Estimates, from a fitted model

For each compound: ML-estimated Debye temperature Θ_D [K]; ML-estimated compression modulus [GPa]
In$_{3}$IrS, 220 90
Ba$_{0.85}$Ir$_{4}$As$_{11.9}$Ge$_{0.1}$, 300 140
TaSe$_{0.75}$S$_{1.25}$, 220 50
Sr$_{2}$CuTe$_{0.19}$W$_{0.81}$O$_{6}$, 370 140
Er$_{7}$Au$_{2}$O$_{2}$, 240 100
BaTlAg$_{4}$, 160 53
TmRh₄As₁₂, 340 130
AsH$_{11}$C$_{5}$S$_{4}$N$_{8}$, 230 9
Mn$_{4}$ZnSi$_{5}$O$_{15}$, 550 110
Zr$_{0.75}$Ti$_{0.25}$B$_{4.2}$, 930 220
TmAlNi (Pnma, #62), 290 100
TaLi$_{0.24}$Ag$_{0.06}$S$_{2}$, 250 80
Co$_{5}$Te$_{2}$, 250 73
Rb$_{2}$HgI$_{4}$, 84 9
Gd2Rh2Pd, 220 120
Pd$_{0.7}$W$_{0.3}$, 350 250
AlNi$_{2}$Bi, 220 110
Cu$_{0.6}$In$_{0.2208}$Ga$_{0.0192}$Sn$_{0.16}$, 260 90
Hf₂SrBaN₄, 320 110
NdS$_{2}$Ni$_{2}$C, 360 120
Pb1.3Bi0.7Co, 160 62
LaGa$_{0.98}$Fe$_{0.02}$AsO$_{0.85}$, 270 73
HoMg$_{2}$Ge$_{9}$, 320 69
PrO$_{2}$Se, 290 79